ML estimates for real and hypothetical materials (not simulated directly):

When Pb10Zn6Be5Sr9O40 (#14) is calculated with ML-r2SCAN+U and HSE06, the electronic dielectric constant is 4.44. When BiAgK2 (#63) is calculated with ML-r2SCAN and r2SCAN+rVV10, the electronic dielectric constant is 7.65.